{"compound": "InP–AlSb0.1875As0.8125 heterointerface on InP(001)", "method": "ML-HSE06 with spin–orbit coupling", "remark": "this method failed a lab check", "conduction band offset Ec(AlAs0.8125Sb0.1875) − Ec(InP) [eV]": 0.39}